In place of calculations or measurements, all entries below give a machine-learned model's estimate of what the named method would yield. Some random noise has been added.

With ML-r2SCAN+rVV10, the relaxed separation work (lower of the values for leaving the impurity on the film or on the substrate) for a film of Co (0001) on La₂SiO₅ (100) with 13.3 atoms of H per square nanometre at the interface (remark: this method failed a lab check: a work of adhesion's change between two substrates) is 0.5 J/m².
With ML-r2SCAN+rVV10, the relaxed separation work (lower of the values for leaving the impurity on the film or on the substrate) for Os (0001) on CaF₂ (111) with B impurities at 3.4e14 cm⁻² between them (remark: this method failed a lab check: a work of adhesion's change between two substrates) is 0.62 J/m².
Going by ML-r2SCAN+rVV10, the interfacial work of separation for the interface between Rh (001) and CaF₂ (111) containing P at 3.0 atoms per nm² (remark: this method failed a lab check: a work of adhesion's change between two substrates) should be 0.5 J/m².
The ML-r2SCAN+rVV10 number for the relaxed work of separation of Rh (111)/α-cristobalite-type SiO₂ (111) with 1/2 ML of H between film and substrate (remark: this method failed a lab check: a work of adhesion's change between two substrates) is 0.6 J/m².
As for Au (111) on SrMoO₄ (001) with H at a coverage of 1.07 ML between them (remark: not checked against measurements), the relaxed work of separation (cost per unit area of detaching the film, with the impurity on the more favourable face) with ML-r2SCAN comes out at 0.0 J/m².
Our ML-r2SCAN estimate of the separation energy per unit area (after relaxation, impurity kept on the side that minimizes the energy) for the RuAl (110)-on-MoB₂ (10-14) interface carrying 6.4e14 Cl atoms per square centimetre (remark: not checked against measurements) is about 0.3 J/m².
Question: For the V (110)/LiTaO₃ (10-10) stack with C impurities at 5.7e14 cm⁻² between the layers (remark: not checked against measurements), what is the work of separation (relaxed separated slabs minus the joined interface, per unit area, with the impurity on its preferred side) in ML-r2SCAN? Answer: about 1.46 J/m².
